Machine-learned estimates follow: all values approximate what the named method would give, and none is a calculation or measurement. Some random noise has been added.

At the estimated r2SCAN level, the bulk-to-interface segregation energy for the a-Hf2La2O7/Si(001) interface with an interstitial nickel atom (remark: an idealized interface; a learned potential made the glass) is about -0.32 eV.
For the segregation energy (best interface site versus semiconductor bulk, negative values favour pile-up) for one sodium atom in an interstitial position at the interface of HfGe on Si(001) (remark: an idealized interface), the estimated r2SCAN value is about -2.3 eV.
Based on estimated r2SCAN, the dopant segregation energy (best interface site relative to the semiconductor interior, negative if the interface is preferred) for a substitutional selenium atom at the interface between Sr5Ge3 and Si(110) (remark: an idealized interface) is estimated at -3.3 eV.
Estimated interfacial segregation energy (energy at the preferred interface site, taking the semiconductor interior as zero) for Pt3Sn on Ge(001) with beryllium substituting for Ge at the interface (remark: an idealized interface) (estimated r2SCAN): -0.43 eV.
[estimated r2SCAN] The segregation energy (energy change on moving the dopant from inside the semiconductor to its most stable interface site) for the tellurium-on-Si substitution at the interface of Si(111) with an overlayer of YCu2 (remark: an idealized interface) is -2.22 eV.
For the energy of segregation (dopant at the optimal interface site minus dopant in the semiconductor) for the Zr5Ge3/Ge(111) heterointerface hosting interstitial oxygen (remark: an idealized interface), the estimated r2SCAN value is -1.78 eV.
In the estimated r2SCAN description of the magnesium-on-Ge substitution located at the Ge(110)/YSi (CrB type) boundary (remark: an idealized interface), the dopant segregation energy (positive if the dopant prefers the semiconductor interior to every interface site) is -1.4 eV.
If you need the solute segregation energy (energy with the dopant at its preferred interface site less that with it in the semiconductor) for lithium at an interstitial site in the interfacial region of Y3Si5/Ge(110) (remark: an idealized interface), estimated r2SCAN gives -0.9 eV.
Estimated r2SCAN puts the segregation energy (negative when the best interface site is more stable than a site inside the semiconductor) for Sn on Ge(111) with bismuth on the Ge sublattice at the interface (remark: an idealized interface) at -1.41 eV.
The value we adopt for the estimated r2SCAN bulk-to-interface transfer energy (dopant energy at the best interface site minus that in the semiconductor) of manganese at an interstitial site at the interface that Si(001) forms with HfZn2 (remark: an idealized interface) is about -2.0 eV.
The short answer is that the estimated r2SCAN bulk-to-interface transfer energy (dopant energy at the best interface site minus that in the semiconductor) for interstitial chlorine in the interfacial region of ScGe/Si(110) (remark: an idealized interface) is about -3.4 eV.
Next is a single gold interstitial located at the Si(001)/PtGe boundary (remark: an idealized interface), where estimated r2SCAN puts the best-site segregation energy at -1.9 eV.
For the interface segregation energy of the NiP (relaxed from COD 1537574)/Si(110) interface with the manganese interstitial (remark: an idealized interface), estimated r2SCAN yields -1.9 eV.
Using estimated r2SCAN, we find that the interface segregation energy for an interstitial palladium atom at the interface that Ge(001) forms with Tl (remark: an idealized interface) is about -1.9 eV.
The predicted segregation energy per atom (most stable interface position minus a position inside the semiconductor) for the carbon-on-Ge substitution placed at the Y-on-Ge(111) interface (remark: an idealized interface), using estimated r2SCAN, is -0.6 eV.
System: carbon occupying one Si site in the interfacial region of TaCr2 (relaxed from COD 1527318)/Si(111) (remark: an idealized interface); functional: estimated r2SCAN; best-site segregation energy: -0.7 eV.
